Approximate values: calculated results with some random noise added.

Approximate HSE binding energy of the complex (positive means attraction) for neutral pair from neutral constituents for Mg on Sc's site next to Si on Sc's site in cubic Sc2O3 (Ia-3): 4.46 eV.
In this work, the binding energy of the complex (positive means attraction) for neutral pair from neutral constituents for the As–vacancy complex (As(Si)–V(O)) in alpha-quartz SiO2 (P3221) at the approximate HSE level is 3.0 eV.
The approximate HSE result for the binding energy of the complex (positive means attraction) for neutral pair from neutral constituents of Hf on In's site next to W on In's site in InGaZnO4 (P2/m, an ordered alloy) is about 0.2 eV.
The binding energy of the complex (positive means attraction) for neutral pair from neutral constituents for the vacancy–vacancy complex (V(O)–V(O)) in zircon (ZrSiO4), according to approximate HSE, is about 0.4 eV.
Here the binding energy of the complex (positive means attraction) for neutral pair from neutral constituents for the Cl–Mg complex (Cl(O)–Mg(Zn)) in ZnO is given by approximate HSE as about 0.16 eV.
If you need the binding energy of the complex (positive means attraction) for neutral pair from neutral constituents for the Mg–Sn complex (Mg(Hf)–Sn(Hf)) in baddeleyite-type HfO2, approximate HSE gives 0.5 eV.
